None of the values below was calculated or measured; each is a machine-learned estimate of what the named method would yield. Some random noise has been added.

The ML-predicted r2SCAN separation energy per unit area (after relaxation, impurity kept on the side that minimizes the energy) for B-ended W2B(001) (CuAl2 structure) coated with Bi(0001), with 9.7 atoms/nm² of Cl at the boundary (remark: not checked against measurements) is 0.21 J/m².
As for In occupying one Ge site at the interface between Zr and Ge(001) (remark: an idealized interface), the segregation energy (negative when the best interface site is more stable than a site inside the semiconductor) with ML-predicted r2SCAN comes out at -1.0 eV.
The ML-predicted HSE06 result for the binding energy (neutral pair relative to its separate neutral parts, positive if bound) of Na occupying one Mg site next to the Br-on-O substitution in MgO (Fm-3m) is about 5.57 eV.
ML-predicted r2SCAN | an interface between amorphous HfO2 and Si3Ge(001) containing one Ni atom in an interstitial position (remark: an idealized interface; a learned potential made the glass) | segregation energy (dopant energy at the best interface site minus that inside the semiconductor) | 0.3 eV
The ML-predicted r2SCAN number for the segregation energy of N occupying one Si site at an interface site in the ScSn2/Si(110) stack (remark: an idealized interface) is about -2.19 eV.
Density functional theory with ML-predicted HSE06 puts the neutral-pair binding energy (positive when the pair is more stable than its separate neutral parts) for a defect pair in bixbyite In2O3 with substitutional Cd on the In site next to the Zr interstitial at about 3.7 eV.
The predicted association energy (energy released on pairing, with all species neutral) for a single Sr atom replacing Si immediately neighbouring interstitial Cr in SiGe, ordered as zinc blende (the real alloy is random), using ML-predicted HSE06, is about 2.36 eV.
If ML-predicted HSE06 is used for a complex of the B_Ge substitutional defect and substitutional Co on the Ge site at nearest-neighbour separation in SiGe, ordered as zinc blende (the real alloy is random), the resulting neutral-pair binding energy (positive when the pair is more stable than its separate neutral parts) is -0.1 eV.
We consider Nb(110) on TiAl-ended antiperovskite-type Ti3AlC(111) with 1/4 ML of B trapped beneath the film (remark: this method has passed no lab check, and failed one on pairs that react), for which the ML-predicted r2SCAN+rVV10 film-substrate work of separation (including relaxation, with the impurity remaining on the surface where it is more stable) is 5.03 J/m2.
